Approximate values from a learned model for known or invented materials (not calculations):

Formula & Space group & System & Functional & Remark & Result \\
\hline
Ti2Se & P63/mmc & (0001) surface & ML-DFT-r2SCAN & - & work function Φ 5.0 eV \\
a-SiO2/a-HfO2 (oxide layer: 75% Po + 25% In) & - & - & ML-DFT-r2SCAN & a learned potential made the glass; this method failed a lab check; the HfO2 is largely crystalline & Vth change -0.72 V \\
(101)-oriented Sc2HfGe2 surface & P4/mbm, no. 127 & - & ML-DFT-r2SCAN & - & work function Φ 3.8 eV \\
stack of two Zn3In2S6 monolayers & - & - & ML-r2SCAN+rVV10 & this method failed a lab check & work of adhesion (Wad) 0.50 J/m^2 \\
AlGaN2(0001) contacted by PtPb4 & - & - & ML-DFT-r2SCAN & - & specific interfacial energy 1.5 J/m^2 \\
Al(111) contact to 1L-HfSe2 & - & - & ML-r2SCAN+rVV10 & - & rigid work of separation 0.5 J/m^2 \\
SrPt3Si2 & P6/mmm & - & ML-DFT-r2SCAN & - & B0 148 GPa \\
LaErInPd2 & P4/mbm & - & ML-DFT-r2SCAN & - & intrinsic resistivity at 300 K 52 μΩ-cm \\